Learned estimates of DFT results for possibly hypothetical materials (not first-principles results):

Task: estimate the ML-HSE06 with spin–orbit coupling result for the Zn₀.₅Hg₀.₅Se/Ga₀.₁₂₅In₀.₈₇₅P interface on InP(001) (remark: this method failed a lab check).
Answer: conduction band offset Ec(second layer) − Ec(first layer) 0.6 eV

Task: estimate the ML-r2SCAN with HSE06 band edges result for a S vacancy (VS) in orthorhombic CdZn₄Se₄S (Imm2) (at the allowed chemical potentials that minimize its formation energy) (remark: further charges may be stable).
Answer: E_form (EF at midgap) 1.4 eV

Q: What does ML-RPBE give for the (010) surface of ScGa4CuAgPt8 (Cmcm)?
A: The RPBE adsorption energy of CO is -0.7 eV.

Task: estimate the ML-r2SCAN result for orthorhombic Zn₁₃Cr₂Co₂ intermetallic (Pmc2₁).
Answer: plasma frequency ωp 2.7 eV

Task: estimate the ML-r2SCAN result for triclinic magnesium palladium telluride (Mg₂Pd₃Te₆) (P1̄).
Answer: plasma frequency ωp 2.2 eV

Task: estimate the ML-r2SCAN+rVV10 result for a-B₂O₃–SnO₂–In₂O₃ (29 mol% B₂O₃, 55.1 mol% SnO₂, 15.9 mol% In₂O₃) (remark: a learned potential made the glass).
Answer: formation energy per atom (E_form) -2.0 eV atom⁻¹

Q: What does ML-r2SCAN with HSE06's shift give for a-BO₀.₃₈N₀.₇₄ (remark: a learned potential made the glass; this method failed a lab check)?
A: The predicted Tauc-plot optical bandgap is 4.8 eV.

Task: estimate the ML-r2SCAN result for the (001) face of tetragonal silver zinc titanium oxide (Ag₂ZnTiO₄) (I4̄2m).
Answer: E_surf 0.7 J/m2